Estimates for ideal, clean interfaces

1. P4₂/mnm V₈N (110) grown on Fm3̄m SrF₂ (110): ML-r²SCAN+rVV10 (remark: this method failed a lab check: work of separation) ideal work of separation 1.33 J m⁻²
2. Fm3̄m Ca (110) grown on R3̄c Ni₃C (011̄2): ML-r²SCAN+rVV10 ideal work of separation 2.87 J m⁻²
3. Im3̄m Mo (100) grown on I4̄2m Ag₂BaGeS₄ (001): ML-r²SCAN+rVV10 (remark: this method failed a lab check: work of separation) ideal work of separation 2.58 J m⁻²
4. C2/m Ni3Sn4(100) on P6/mmm HfB2(10-11): ML-r²SCAN+rVV10 ideal work of separation 3.19 J m⁻²
5. C2/m CuNbO₃ (110) grown on Fm3̄m BaS (100): ML-r²SCAN+rVV10 ideal work of separation 0.96 J m⁻²
6. P2/c Lu₂WO₆ (001) grown on Pm3̄m UO₃ (110): ML-r²SCAN+rVV10 ideal work of separation 1.68 J m⁻²
7. P6̄m2 MoP (0001) grown on P6̄2m Pt₂Ge (101̄0): ML-r²SCAN+rVV10 ideal work of separation 4.41 J m⁻²
8. Zn(0001) on Na2O(111) (antifluorite structure): ML-r²SCAN+rVV10 (remark: this method failed a lab check: a work of adhesion's change between two substrates) ideal work of separation 0.64 J m⁻²
9. P6/mmm HfB₂ (101̄1) grown on P4/mbm Ta₃B₂ (110): ML-r²SCAN+rVV10 ideal work of separation 5.1 J m⁻²
10. I4/mmm HfH2(101) on I4/mcm W2B(001): ML-r²SCAN+rVV10 ideal work of separation 4.12 J m⁻²
11. P6̄2m NaO (101̄0) grown on Imma Zn₂SnO₄ (010) [spinel (110)]: ML-r²SCAN+rVV10 ideal work of separation 1.8 J m⁻²
12. P6/mmm ThIr₅ (0001) grown on F4̄3m CdTe (110): ML-r²SCAN+rVV10 (remark: this method failed a lab check: work of separation) ideal work of separation 2.08 J m⁻²
13. Pnma Ru₄Si₃ (001) grown on Pnnm FeP₂ (010): ML-r²SCAN+rVV10 (remark: this method failed a lab check: work of separation) ideal work of separation 3.32 J m⁻²
14. Fm3̄m Al (111) grown on P6/mmm NbAu₂ (101̄1): ML-r²SCAN+rVV10 ideal work of separation 2.96 J m⁻²
15. Pm3̄m RuAl (111) grown on Cmcm HfSi₂ (010): ML-r²SCAN+rVV10 ideal work of separation 5.81 J m⁻²
16. Cmcm Zr3AlN(001) on Pm-3n Mo3Ge(111): ML-r²SCAN+rVV10 ideal work of separation 4.02 J m⁻²
17. Pnnm RuSb₂ (110) grown on I4/mmm Rb₂CaH₄ (001): ML-r²SCAN+rVV10 ideal work of separation 0.47 J m⁻²
18. P-62m TaN(10-10) on P4/mbm V3B2(100): ML-r²SCAN+rVV10 ideal work of separation 4.6 J m⁻²
19. P6₃/mmc Mo₂GaC (0001) grown on P6₃/mmc BN (0001): ML-r²SCAN+rVV10 (remark: this method failed a lab check: work of separation) ideal work of separation 0.9 J m⁻²
20. Pm-3m Ni3Ge(111) on P63/mmc V2GaC(0001): ML-r²SCAN+rVV10 ideal work of separation 5.21 J m⁻²
21. Fddd TiGe₂ (010) grown on P6/mmm NbAu₂ (112̄0): ML-r²SCAN+rVV10 ideal work of separation 2.98 J m⁻²
22. P63/mmc MnSb(10-10) on Pm-3m NbRh3(100): ML-r²SCAN+rVV10 ideal work of separation 3.06 J m⁻²
23. R-3c Ni3C(10-14) on Pm-3n Mo3Ge(100): ML-r²SCAN+rVV10 ideal work of separation 4.81 J m⁻²
24. Pnma Ir3Si4(100) on R-3m Sr3V2O8(01-12): ML-r²SCAN+rVV10 (remark: this method failed a lab check: work of separation) ideal work of separation 1.52 J m⁻²
25. P4/mmm FePt(101) on P3121 IrGe4(0001): ML-r²SCAN+rVV10 ideal work of separation 2.79 J m⁻²
26. Cmcm ZrSi₂ (010) grown on I4̄ ZnIn₂Se₄ (100): ML-r²SCAN+rVV10 (remark: this method failed a lab check: work of separation) ideal work of separation 1.51 J m⁻²
27. Ia-3 Mg3P2(100) on P4/nmm BiOI(001): ML-r²SCAN+rVV10 ideal work of separation 0.31 J m⁻²
28. Pm3̄m YMg (100) grown on P6₃/mmc Nb₂GaC (0001): ML-r²SCAN+rVV10 ideal work of separation 2.99 J m⁻²
29. I4/m Ti₄O₅ (100) grown on Pmna PdP₂O₆ (010): ML-r²SCAN+rVV10 (remark: this method failed a lab check: work of separation) ideal work of separation 2.07 J m⁻²
30. Pm3̄m YbIn (110) grown on C2/m Nb₆C₅ (111̄): ML-r²SCAN+rVV10 ideal work of separation 2.88 J m⁻²
31. Cmcm FeAl6(001) on P-3m1 SrMg2N2(0001): ML-r²SCAN+rVV10 (remark: this method failed a lab check: work of separation) ideal work of separation 2.02 J m⁻²
32. I4/mcm CuAl₂ (110) grown on R3̄ ZnGeO₃ (0001): ML-r²SCAN+rVV10 (remark: this method failed a lab check: work of separation) ideal work of separation 1.47 J m⁻²